Machine-learning estimates, not calculations

Q: What does surrogate HSE06 hybrid DFT give for Ba on Zr's site next to Ga on O's site in ZrSiO4 (space group I41/amd)?
A: The binding energy of the complex (Ba(Zr)^2- + Ga(O)^0 -> (Ba(Zr)–Ga(O))^2-, isolated defects minus complex) is 0.8 eV.

Q: What does ML-predicted HSE06 hybrid DFT give for a complex of a vanadium atom occupying a Si lattice site and a Cu interstitial defect in 4H-SiC?
A: The binding energy of the complex (vanadium(Si)^1- + Cu(i)^1- -> (vanadium(Si)–Cu(i))^2-, isolated defects minus complex) is 0.51 eV.

Task: estimate the estimated HSE06 hybrid DFT result for the Ba-Li pair (Ba(Zr)–Li(Zr)) in monoclinic ZrO2.
Answer: binding energy of the complex (Fermi level at the host's own trapped hole's level, isolated defects minus complex) 0.83 eV

Q: What does surrogate HSE06 hybrid DFT give for the Sr-vacancy pair (Sr(Hf)–V(Zr)) in monoclinic HfZrO4 (space group No. 7) (ordered alloy structure)?
A: The binding energy of the complex (neutral pair from neutral constituents, isolated defects minus complex) is 1.81 eV.